Surrogate-model predictions

ML-r²SCAN+rVV10 gives P4/mmm NbRu(101) on P-31m CaSb2O6(10-11) (remark: this method failed a lab check: work of separation) a work of separation W_sep of 3.24 J m⁻². ML-r²SCAN+rVV10 predicts that a film of rhombohedral KErTe₂(10-14) on trigonal SrZn₂P₂(10-11) has a work of separation W_sep of 0.5 J m⁻². ML-r²SCAN+rVV10 predicts that Fm-3m Pb(100) on P-6m2 WN(0001) has a work of separation W_sep of 2.76 J m⁻². ML-r²SCAN+rVV10 predicts that a film of WC-type ZrTe(10-11) on cubic SrMg(111) has a work of separation W_sep of 1.65 J m⁻². ML-r²SCAN+rVV10 gives a film of orthorhombic Y₃Ge₄(001) on B2 TiRe(111) a work of separation W_sep of 3.76 J m⁻². ML-r²SCAN+rVV10 predicts that a film of pyrite CoS₂(100) on rhombohedral Ni₃S₂(01-12) has a work of separation W_sep of 2 J m⁻². ML-r²SCAN+rVV10 predicts that Ni(001) on Sc2Si2O7(110) (thortveitite structure) (remark: this method failed a lab check: a work of adhesion's change between two substrates) has a work of separation W_sep of 1.21 J m⁻². ML-r²SCAN+rVV10 predicts that Cmcm TiSi2(001) on C2/m HgCdO2(11-1) (remark: this method failed a lab check: work of separation) has a work of separation W_sep of 2.01 J m⁻². ML-r²SCAN+rVV10 gives P-62m CaAgP(0001) on Fm-3m Rb2PtCl6(111) a work of separation W_sep of 0.94 J m⁻². ML-r²SCAN+rVV10 predicts that a film of α-Al(100) on NaCl-type HoAs(100) has a work of separation W_sep of 1.26 J m⁻². ML-r²SCAN+rVV10 gives P-421m BaS3(001) on R-3m KHoS2(0001) a work of separation W_sep of 0.31 J m⁻². ML-r²SCAN+rVV10 predicts that P63/mcm Nb5N6(10-10) on P42/nmc HfO2(001) (remark: this method failed a lab check: work of separation) has a work of separation W_sep of 2.66 J m⁻².